Estimated by a model fitted to DFT

## ferroelectric orthorhombic HfO2, substitutional B on the Hf site in the first coordination shell of the Na_Hf substitutional defect
ML-predicted HSE06 results
remark: shallow levels aren't counted
0/-1 level below the conduction band minimum: 4.98 eV

## anatase TiO2, La on Ti's site next to interstitial K
ML-predicted HSE06 results
remark: shallow levels aren't counted
transition level above valence band (+1/0): 0.95 eV

## 4H-SiC, Te on Si's site next to a vacancy of C
ML-HSE06 results
remark: shallow levels aren't counted
E(0/-1) − E_VBM: 2.7 eV

## bromellite (beryllia), vanadium interstitial paired with a B atom occupying a Be lattice site
surrogate HSE06 hybrid DFT results
complex binding energy (energy cost of separating the pair) for (B_{Be}–vanadium_{i}) (q = +2) formed from B_{Be} (q = +1) + vanadium_{i} (q = +1): 0.05 eV

## InGaZnO4 (P2/m), aluminum substituting for gallium next to a lanthanum atom occupying a gallium site, an ordered alloy
surrogate HSE06 results
binding energy (positive if they attract) (Al_Ga(0) + La_Ga(0) → Al_Ga–La_Ga(0)): 0.08 eV

## diamond, single Cl atom replacing C directly beside Be at an interstitial site
ML-HSE06 results
charge-conserving binding energy for Cl_C(+1) + Be_i(+1) → Cl_C–Be_i(+2): 0.73 eV

## wurtzite GaN (P63mc), complex of substitutional Br on the N sublattice and a vacancy on the N site
ML-HSE06 results
binding energy with pair and constituents neutral: 1.29 eV

## AlN, -2 state of vacancy-assisted Ni on Al sites (with V_Al), wurtzite
surrogate r2SCAN results
rate-limiting migration barrier: 2.48 eV

## rhombohedral LaAlO3, substitutional Hf on the La site as a nearest neighbour of B on the Al sublattice
ML-estimated HSE06 results
remark: shallow levels aren't counted
E(+2/+1) − E_VBM: 0.43 eV

## cassiterite (tin(IV) oxide), complex of C at an interstitial site and vanadium at an interstitial site
surrogate HSE06 results
remark: shallow levels aren't counted
transition level below conduction band (+5/+4): 1.7 eV

## monoclinic ZrO2, nearest-neighbour configuration of Cr at an interstitial site and the In-on-Zr substitution
ML-estimated HSE06 results
equilibrium binding energy at mid-gap: 0.77 eV

## α-Al2O3 (R-3c), Li occupying one Al site in the first coordination shell of Ge occupying one Al site
ML-estimated HSE06 results
pair binding energy for a Fermi level at the valence band's top: -0.21 eV

## CaF2 (Fm-3m), Cd on Ca's site next to interstitial F
ML-predicted HSE06 results
energy gain upon Cd_Ca(-2) + F_i(-1) → Cd_Ca–F_i(-3): -0.55 eV

## germanium, As occupying one Ge site adjacent to the Co_i defect
ML-predicted HSE06 results
neutral binding energy: -0.08 eV

## Si2N2O (Cmc21), Cl atom at an interstitial site beside a C interstitial
ML-estimated HSE06 results
binding energy (attraction positive) for C_i(0) + Cl_i(0) → C_i–Cl_i(0): 1.98 eV

## rock-salt MgO, O vacancy paired with the O vacancy
estimated HSE06 results
remark: shallow levels aren't counted
position of the +3/+2 level above the VBM: 2.14 eV

## BN, diffusing Ru interstitials carrying total charge 0, hexagonal
ML-predicted r2SCAN results
hopping barrier for long-range diffusion: 0.41 eV

## rock-salt TiN, S_Ti bound to a nearest-neighbour Ti vacancy
estimated r2SCAN results
activation energy for migration: 3.77 eV

## α-quartz SiO2, As in place of one Si atom paired with an O_Si substitution
ML-estimated HSE06 results
remark: shallow levels aren't counted
thermodynamic +1/0 level above the valence band: 3.58 eV

## wurtzite ZnO (P63mc), one Hf atom in place of a host Zn atom paired with interstitial Fe at nearest-neighbour distance
ML-predicted HSE06 results
remark: shallow levels aren't counted
ε(+2/+1) referenced to the valence band edge: 2.47 eV

## zinc-blende GaP (F-43m), aluminum in place of one gallium atom next to a Mn_i interstitial
estimated HSE06 results
remark: shallow levels aren't counted
transition level for +2/+1 relative to the VBM: 0.46 eV

## zinc-blende GaAs, complex of a Nb atom occupying a Ga site and Sc substituting for Ga
estimated HSE06 results
binding energy (positive if they attract) (Nb_Ga(+2) + Sc_Ga(0) → Nb_Ga–Sc_Ga(+2)): 0.04 eV

## zinc-blende SiGe, C on Ge's site next to interstitial Si, an ordered alloy
surrogate HSE06 results
Fermi-level-dependent binding energy at the conduction band's bottom: 1.25 eV

## bixbyite In2O3, complex of a vacancy on the In site and a Fe_i interstitial
ML-HSE06 results
remark: shallow levels aren't counted
+1/-1 thermodynamic level (from VBM): 1.69 eV